Learned estimates of DFT results for known or invented materials.

In0.0625Ga0.9375As/Si on InP(110) / ML-HSE06 + spin-orbit coupling (remark: this method failed a lab check) / valence band offset E_v(In₀.₀₆₂₅Ga₀.₉₃₇₅As) − E_v(Si) 0.07 eV
ZnMgSe (75% Zn)/InAs heterojunction, pseudomorphic on Si₀.₇₅Ge₀.₂₅(001) / ML-HSE06 + spin-orbit coupling (remark: this method failed a lab check) / valence band offset E_v(Zn₀.₇₅Mg₀.₂₅Se) − E_v(InAs) -1.38 eV
GaAs/InGaAs (31.25% In) heterojunction, pseudomorphic on GaP₀.₅₆₂₅Sb₀.₄₃₇₅(001) / ML-HSE06 + spin-orbit coupling (remark: this method failed a lab check) / valence band offset E_v(GaAs) − E_v(In₀.₃₁₂₅Ga₀.₆₈₇₅As) -0.01 eV
InAlP (31.25% In)/In₀.₅₆₂₅Al₀.₄₃₇₅As₀.₈₇₅Sb₀.₁₂₅ heterojunction, pseudomorphic on In₀.₈₇₅Al₀.₁₂₅As(110) / ML-HSE06 + spin-orbit coupling (remark: this method failed a lab check) / valence band offset E_v(In₀.₃₁₂₅Al₀.₆₈₇₅P) − E_v(In₀.₅₆₂₅Al₀.₄₃₇₅As₀.₈₇₅Sb₀.₁₂₅) -0.38 eV
Al0.5Ga0.5As0.8125P0.1875/In0.9375Al0.0625As on InP(110) / ML-HSE06 + spin-orbit coupling (remark: this method failed a lab check) / valence band offset E_v(Al₀.₅Ga₀.₅As₀.₈₁₂₅P₀.₁₈₇₅) − E_v(In₀.₉₃₇₅Al₀.₀₆₂₅As) -0.30 eV
ZnMgTe (43.75% Zn)/GaAsSb (18.75% Sb) heterojunction, pseudomorphic on Zn₀.₁₂₅Cd₀.₈₇₅Se(001) / ML-HSE06 + spin-orbit coupling (remark: this method failed a lab check) / valence band offset E_v(Zn₀.₄₃₇₅Mg₀.₅₆₂₅Te) − E_v(GaAs₀.₈₁₂₅Sb₀.₁₈₇₅) -0.75 eV
GaAs/In₀.₁₈₇₅Ga₀.₈₁₂₅As₀.₇₅P₀.₂₅ heterojunction, pseudomorphic on In₀.₂₅Al₀.₇₅P(001) / ML-HSE06 + spin-orbit coupling (remark: this method failed a lab check) / valence band offset E_v(GaAs) − E_v(In₀.₁₈₇₅Ga₀.₈₁₂₅As₀.₇₅P₀.₂₅) 0.06 eV
InAlN (25% In)/AlGaN (50% Al) heterojunction, pseudomorphic on GaN(0001) / ML-HSE06 + spin-orbit coupling (remark: this method failed a lab check) / valence band offset E_v(In₀.₂₅Al₀.₇₅N) − E_v(Al₀.₅Ga₀.₅N) 0.14 eV
InAlAs (68.75% In)/InAlAs (6.25% In) heterojunction, pseudomorphic on InAs₀.₆₈₇₅P₀.₃₁₂₅(110) / ML-HSE06 + spin-orbit coupling (remark: this method failed a lab check) / valence band offset E_v(In₀.₆₈₇₅Al₀.₃₁₂₅As) − E_v(In₀.₀₆₂₅Al₀.₉₃₇₅As) 0.12 eV
GaAs0.4375P0.5625/GaAs0.6875P0.3125 on Si0.75Ge0.25(110) / ML-HSE06 + spin-orbit coupling (remark: this method failed a lab check) / valence band offset E_v(GaAs₀.₄₃₇₅P₀.₅₆₂₅) − E_v(GaAs₀.₆₈₇₅P₀.₃₁₂₅) -0.18 eV
Ge/SiGe (59.375% Ge) heterojunction, pseudomorphic on GaAs(110) / ML-HSE06 + spin-orbit coupling (remark: this method failed a lab check) / valence band offset E_v(Ge) − E_v(Si₀.₄₀₆₂₅Ge₀.₅₉₃₇₅) 0.27 eV
GaAsSb (56.25% Sb)/AlAsSb (50% Sb) heterojunction, pseudomorphic on InAs(001) / ML-HSE06 + spin-orbit coupling (remark: this method failed a lab check) / valence band offset E_v(GaAs₀.₄₃₇₅Sb₀.₅₆₂₅) − E_v(AlAs₀.₅Sb₀.₅) 0.52 eV
ZnMgSe (75% Zn)/AlP heterojunction, pseudomorphic on ZnS₀.₈₇₅Se₀.₁₂₅(001) / ML-HSE06 + spin-orbit coupling (remark: this method failed a lab check) / valence band offset E_v(Zn₀.₇₅Mg₀.₂₅Se) − E_v(AlP) 0.02 eV
CdTe/ZnTe heterojunction, pseudomorphic on InAs₀.₃₁₂₅P₀.₆₈₇₅(110) / ML-HSE06 + spin-orbit coupling (remark: this method failed a lab check) / valence band offset E_v(CdTe) − E_v(ZnTe) 0.28 eV
In0.5Ga0.5As/Al0.0625Ga0.9375As on ZnSe0.9375Te0.0625(001) / ML-HSE06 + spin-orbit coupling (remark: this method failed a lab check) / valence band offset E_v(In₀.₅Ga₀.₅As) − E_v(Al₀.₀₆₂₅Ga₀.₉₃₇₅As) 0.19 eV
InGaAs (93.75% In)/AlSb heterojunction, pseudomorphic on GaSb(110) / ML-HSE06 + spin-orbit coupling (remark: this method failed a lab check) / valence band offset E_v(In₀.₉₃₇₅Ga₀.₀₆₂₅As) − E_v(AlSb) -0.22 eV
InAs/Hg₀.₃₁₂₅Cd₀.₆₂₅Mg₀.₀₆₂₅Te heterojunction, pseudomorphic on In₀.₁₂₅Ga₀.₈₇₅Sb(001) / ML-HSE06 + spin-orbit coupling (remark: this method failed a lab check) / valence band offset E_v(InAs) − E_v(Hg₀.₃₁₂₅Cd₀.₆₂₅Mg₀.₀₆₂₅Te) -0.22 eV
AlGaN (56.25% Al)/Mg₀.₃₁₂₅Cd₀.₁₂₅Zn₀.₅₆₂₅O heterojunction, pseudomorphic on ZnO(0001) / ML-HSE06 + spin-orbit coupling (remark: this method failed a lab check) / valence band offset E_v(Al₀.₅₆₂₅Ga₀.₄₃₇₅N) − E_v(Mg₀.₃₁₂₅Cd₀.₁₂₅Zn₀.₅₆₂₅O) -0.05 eV
In₀.₂₅Al₀.₁₂₅Ga₀.₆₂₅As/CdS heterojunction, pseudomorphic on GaAs(110) / ML-HSE06 + spin-orbit coupling (remark: this method failed a lab check) / valence band offset E_v(In₀.₂₅Al₀.₁₂₅Ga₀.₆₂₅As) − E_v(CdS) 1.37 eV
In₀.₃₁₂₅Ga₀.₆₈₇₅As₀.₈₇₅Sb₀.₁₂₅/MgS heterojunction, pseudomorphic on GaAs(001) / ML-HSE06 + spin-orbit coupling (remark: this method failed a lab check) / valence band offset E_v(In₀.₃₁₂₅Ga₀.₆₈₇₅As₀.₈₇₅Sb₀.₁₂₅) − E_v(MgS) 2.54 eV
CdS/GaPSb (81.25% Sb) heterojunction, pseudomorphic on InP(001) / ML-HSE06 + spin-orbit coupling (remark: this method failed a lab check) / valence band offset E_v(CdS) − E_v(GaP₀.₁₈₇₅Sb₀.₈₁₂₅) -1.95 eV
Al0.0625Ga0.9375As0.8125P0.1875/In0.1875Al0.1875Ga0.625As on InP(001) / ML-HSE06 + spin-orbit coupling (remark: this method failed a lab check) / valence band offset E_v(Al₀.₀₆₂₅Ga₀.₉₃₇₅As₀.₈₁₂₅P₀.₁₈₇₅) − E_v(In₀.₁₈₇₅Al₀.₁₈₇₅Ga₀.₆₂₅As) 0.11 eV
In₀.₅₆₂₅Al₀.₂₅Ga₀.₁₈₇₅As/In₀.₁₂₅Al₀.₆₂₅Ga₀.₂₅As₀.₃₇₅Sb₀.₆₂₅ heterojunction, pseudomorphic on In₀.₂₅Ga₀.₇₅As(001) / ML-HSE06 + spin-orbit coupling (remark: this method failed a lab check) / valence band offset E_v(In₀.₅₆₂₅Al₀.₂₅Ga₀.₁₈₇₅As) − E_v(In₀.₁₂₅Al₀.₆₂₅Ga₀.₂₅As₀.₃₇₅Sb₀.₆₂₅) -0.51 eV
In₀.₂₅Al₀.₃₇₅Ga₀.₃₇₅As/InGaP (81.25% In) heterojunction, pseudomorphic on InP(001) / ML-HSE06 + spin-orbit coupling (remark: this method failed a lab check) / valence band offset E_v(In₀.₂₅Al₀.₃₇₅Ga₀.₃₇₅As) − E_v(In₀.₈₁₂₅Ga₀.₁₈₇₅P) 0.27 eV